At the ML-r2SCAN level, Al5In10Si6 in R-3m, #166 shows a transverse sound speed of 1.94 km/s. According to ML-r2SCAN, MnNiP2 in Pmc2_1, #26 has a transverse sound speed of 3.99 km/s. At the ML-r2SCAN level, Ac4NS3 in Cmmm, #65 shows a transverse sound speed of 2.32 km/s. At the ML-r2SCAN level, BaCaPtO4 in R-3m, #166 shows a transverse sound speed of 2.57 km/s. At the ML-r2SCAN level, K3IO5 in Cmcm shows a transverse sound speed of 2.46 km/s. According to ML-r2SCAN, Nb3RhNi2 in P4/mmm, #123 has a transverse sound speed of 2.63 km/s. According to ML-r2SCAN, Pd2Bi3Ge3 in Pmmm, #47 has a transverse sound speed of 1.36 km/s. At the ML-r2SCAN level, ScNi4In in F-43m, #216 shows a transverse sound speed of 2.87 km/s. At the ML-r2SCAN level, WRuZn in P4/nmm shows a transverse sound speed of 2.80 km/s. According to ML-r2SCAN, VCoPt2 in P4/mmm, #123 has a transverse sound speed of 2.88 km/s. According to ML-r2SCAN, ordered Mg0.75Cd0.25O in R-3c, #167 has a transverse sound speed of 4.31 km/s. According to ML-r2SCAN, Ho3Sc9Ga16Ag8 in C2/m, #12 has a transverse sound speed of 2.66 km/s. According to ML-r2SCAN, Y3AsP4Rh8S7 in I-42m, #121 has a transverse sound speed of 2.86 km/s. At the ML-r2SCAN level, AuSeO3 in P-1, #2 shows a transverse sound speed of 1.42 km/s. According to ML-r²SCAN+U, beta-KCeF4 has a transverse sound speed of 2.51 km/s. According to ML-r2SCAN, CuZnAl4 in I4_1/amd, #141 has a transverse sound speed of 3.78 km/s. According to ML-r2SCAN, Ca8Ni2PtRh2N3 in P4/mmm, #123 has a transverse sound speed of 2.88 km/s. At the ML-r2SCAN level, Nb2VRh5 in Pbam, #55 shows a transverse sound speed of 3.04 km/s. According to ML-r2SCAN, Mg6Mn3Pd2S13 in Fdd2, #43 has a transverse sound speed of 2.42 km/s. According to ML-r2SCAN, CaPrAuSi3 in Fmmm, #69 has a transverse sound speed of 3.12 km/s. At the ML-r2SCAN level, InPt2Si4 in C2/m, #12 shows a transverse sound speed of 2.43 km/s. According to ML-r2SCAN, Rb5SnO4(OH) in C2/m has a transverse sound speed of 1.81 km/s. According to ML-r2SCAN, Sr4InZn3 in Pmm2, #25 has a transverse sound speed of 1.68 km/s. At the ML-r2SCAN level, NiTl7 in Fm-3m, #225 shows a transverse sound speed of 0.960 km/s. According to ML-r2SCAN, ZrMoSe5 in C2/c, #15 has a transverse sound speed of 1.75 km/s. According to ML-r2SCAN, La10Fe4Cu3Rh9Au8 in R3m, #160 has a transverse sound speed of 1.70 km/s. At the ML-r2SCAN level, BaCuS2 in P4/nmm, #129 shows a transverse sound speed of 2.16 km/s. At the ML-r2SCAN level, NaSnTiS3 in Pnma shows a transverse sound speed of 2.47 km/s. According to ML-r²SCAN+rVV10, Y4Sb3Si in Cmmm has a transverse sound speed of 2.62 km/s. According to ML-r2SCAN, Ni3Ti2O7 in Cmc2_1, #36 has a transverse sound speed of 3.97 km/s. According to ML-r2SCAN, NaMg8SeN7 in C2/c, #15 has a transverse sound speed of 4.59 km/s. According to ML-r2SCAN, Ba6PdPtAg2 in P2_1/c, #14 has a transverse sound speed of 1.27 km/s.